Estimates, from a fitted model

# ML-estimated band gap [eV]; ML-estimated heat of formation [eV per atom]
Sr₂InBTe₅: 1.32, -0.90
La₁.₇Ce₀.₃Ga₀.₃₃SbS₅: 1.73, -1.67
NaScRe₃O₈ [P3m1]: 1.00, -2.13
K₁₀Zn₄Si₄S₁₇: 3.86, -1.30
RbBC₄O₈ [Cmcm]: 4.42, -1.60
K₂Mo₃Se₇: 0.62, -0.83
Y₄InSbS₉: 1.96, -1.72
Mg₀.₉₃Zn₂.₀₂₂Co₀.₀₄₅₆Mn₀.₀₀₂₄O₃: 3.76, -2.18